Values estimated by a neural network

We ran ML-r²SCAN+rVV10 on Hf3 Mn1 S6 [I4_1/amd, #141] and found that its predicted Eg is 0.00 eV.
We ran ML-r²SCAN+rVV10 on Ca7 K2 [Cmcm, #63] and found that its formation energy per atom is 0.07 eV/atom.
We ran ML-r²SCAN+rVV10 on monolayer PdS2 on ZrSiTe and found that its unrelaxed work of separation W_sep is 0.27 J/m^2.
We ran ML-r²SCAN+rVV10 on amorphous Hf88Si7B5 oxide (remark: a learned potential made the glass) and found that its formation energy relative to the pure elements is -3.62 eV/atom.
We ran ML-r²SCAN+rVV10 on Ge1 Hg2 Sb4 Si1 (211) [I-4, #82] and found that its surface energy per unit area is 0.55 J/m^2.
We ran ML-hybrid DFT (HSE06) on a hydrogen interstitial (H_i) in Li2 Nb1 O6 Ta1 [R3, #146] (remark: further charges may be stable) and found that its donor level (+1/0) above Ev is 4.36 eV.
We ran ML-DFT (r2SCAN) on Mg1 Ni1 Sb1 Zn2 [Imm2, #44] and found that its predicted Eg is 0.00 eV.
We ran an ML model of a dielectric-dependent hybrid with spin–orbit coupling on β-Al0.5In0.5GaO3/β-Al1.5In0.25Ga0.25O3 on β-Al1.5Ga0.5O3(−201) (remark: this method failed a lab check) and found that its conduction band offset of β-Al1.5In0.25Ga0.25O3 with respect to β-Al0.5In0.5GaO3 is 1.03 eV.
When As1 O5 V1 (001) [P4/n, #85] is calculated with ML-DFT (r2SCAN), the surface energy per unit area is 0.21 J/m^2.
We ran ML-HSE06 with spin–orbit coupling on the MgS0.375Se0.3125Te0.3125/InP interface grown on ZnSe0.3125Te0.6875(110) (remark: this method failed a lab check) and found that its valence band offset of MgS0.375Se0.3125Te0.3125 with respect to InP is -0.77 eV.
When Ba3 Ca3 Ge4 Li8 N12 [P1, #1] is calculated with ML-DFT (r2SCAN), the bulk modulus B is 84 GPa.
When a calcium self-interstitial (Ca_i) in Ba1 Ca2 O5 Ra2 [P-3m1, #164] is calculated with ML-hybrid DFT (HSE06) (remark: further charges may be stable), the donor level (+1/0) above Ev is 3.82 eV.